Machine-learning estimates, not calculations

| formula | symmetry | system | method | remark | result |
|---|---|---|---|---|---|
| rutile GeO2 | P42/mnm | K substituting for Ge paired with substitutional B on the Ge site at nearest-neighbour distance | ML-predicted HSE06 | shallow levels aren't counted | transition level below conduction band (-1/-2) 2.33 eV |
| beta-Ga2O3 | C2/m | In on Ga's site next to Sr on Ga's site | ML-HSE06 | shallow levels aren't counted | ε(0/-1) above the valence band maximum 0.92 eV |